Machine-learned estimates follow: all values approximate what the named method would give, and none is a calculation or measurement. Some random noise has been added.

Note on a vacancy with one Ga and two Al on neighbouring lattice sites in Si (Fd-3m): vacancy-dopant cluster binding energy (amount by which the neutral cluster lies below all its isolated neutral parts) with ML-estimated HSE06 is 3.7 eV.
The pair stabilization energy (energy saved by combining two neutral defects into a neutral complex) obtained with ML-estimated HSE06 for the nearest-neighbour configuration of substitutional Nb on the Si site and the Se_Ge substitutional defect in SiGe, ordered as zinc blende (the real alloy is random) is 1.5 eV.
Based on ML-estimated HSE06, the defect-pair binding energy (all species neutral, positive for attraction) for the nearest-neighbour pair of the Na_i defect and Sc substituting for Si in Si is estimated at 1.9 eV.
ML-estimated HSE06 puts the total binding energy (fully separated minus clustered, neutral charge states throughout) for the vacancy-centred BeAs2V cluster in silicon at about 4.76 eV.
ML-estimated HSE06 predicts the pair binding energy (energy of the isolated neutral defects minus that of the neutral pair) for the Re_Si substitutional defect immediately neighbouring Pd at a site normally held by Si in SiGe, ordered as zinc blende (the real alloy is random) to be 0.5 eV.
According to ML-estimated HSE06, the pairing energy (isolated neutral defects minus neutral pair, positive if bound) for SiGe, ordered as zinc blende (the real alloy is random) with interstitial Cu sitting right next to an interstitial Cr atom equals 0.7 eV.
For the trap binding energy (last interstitial only, all species neutral, positive if trapped) for one O atom in an interstitial position trapped by a vacancy whose nearest neighbours include two Te in silicon, the ML-estimated HSE06 value is 2.4 eV.
We report the ML-estimated HSE06 binding energy (energy released when two neutral defects form a neutral pair) for the Sc_i defect directly beside Sc substituting for Ge in SiGe as 2.39 eV.
The total neutral-cluster binding energy that ML-estimated HSE06 assigns to a complex of one vacancy and two C and one B on adjoining lattice sites in silicon is about 1.5 eV.
The ML-estimated HSE06 binding energy (separated minus paired, all defects neutral) for O substituting for Si and a single W atom replacing Ge side by side in SiGe is 3.03 eV.
In the case of interstitial Pd immediately neighbouring Mg on a host lattice site in germanium (remark: all defects neutral), the defect-defect binding energy from ML-estimated HSE06 is 1.97 eV.
Question: For a vacancy with two Bi on neighbouring lattice sites in Ge (Fd-3m) (remark: all defects neutral), what is the cumulative binding energy in ML-estimated HSE06? Answer: 3.3 eV.
Q: What is the ML-estimated HSE06 neutral complex binding energy for one Pt atom in an interstitial position next to an extra Hf atom between lattice sites in germanium? A: 1.0 eV.
ML-estimated HSE06 | Br substituting for Ge immediately neighbouring interstitial Na in SiGe | neutral-pair binding energy (positive when the pair is more stable than its separate neutral parts) | about 1.32 eV
For a system consisting of a vacancy decorated with three Ge on adjacent substitutional sites in silicon with one Li atom in an interstitial position attached, the ML-estimated HSE06 interstitial detachment energy (cost of moving the added interstitial far from the cluster, all species neutral) is about 1.42 eV.
Modelling La substituting for Si next to the Nb_i defect in silicon with ML-estimated HSE06, one finds that the pair dissociation energy (energy needed to split the neutral pair into isolated neutral defects) is 2.2 eV.
We report the ML-estimated HSE06 binding energy (neutral pair relative to its separate neutral parts, positive if bound) for a single Re atom replacing Si directly beside the As_Si substitutional defect in SiGe as about 1.17 eV.
The short answer is that the ML-estimated HSE06 pair binding energy for one Na atom in place of a host Ge atom next to the Ag interstitial in Ge (remark: all defects neutral) is 2.84 eV.
